These calculated values have been blurred a little, so none is exact.

Modelling vacancy-mediated vanadium diffusion on the Rh sublattice in fcc Rh with approximate r2SCAN, one finds that the solute-vacancy binding energy (positive if they attract) is -0.04 eV.
Here the partition energy (inside In0.5Ga0.5P less inside GaAs) for the In0.5Ga0.5P/GaAs(001) heterojunction with an interfacial H interstitial (at a coverage of 1.56 × 10¹⁴ atoms cm⁻²) is given by approximate r2SCAN as -0.4 eV.
Checked the approximate r2SCAN+rVV10 unrelaxed work of separation for 1L WSSe (S side down) in contact with Ru(11-20) and got 1.8 J/m².
Method: approximate r2SCAN; property: shift of the band offsets (Ge less Si); structure: O_i at the Ge/Si(111) heterointerface (at a coverage of 1.95 × 10¹⁴ atoms cm⁻²); value: -0.01 eV.
For a system consisting of orthorhombic PtSi(011)/hexagonal BaNiO3(10-10) (remark: this method failed a lab check: work of separation), the approximate r2SCAN+rVV10 work of separation is 2.44 J/m².
Question: For monolayer SnS on Sn(101), what is the unrelaxed work of separation in approximate r2SCAN+rVV10? Answer: 0.33 J/m².
For MgS/Cd0.1875Mg0.8125S on GaAs(001), the electron barrier from the first layer into the second at the approximate HSE06 + SOC level of theory is -0.6 eV.
At the approximate r2SCAN level, the top of the highest hop in which the guest moves for migration of the N_{O}–V_{O} pair in α-quartz SiO2 (1- charge state) (remark: At the highest saddle the closed shell isn't the lowest electronic state) is 4.21 eV.
